At the ML-r²SCAN+rVV10 level, monoclinic TeOs6Pt5Se16S6 [C2/m] shows a real part of the dielectric function at 633 nm of 15.6.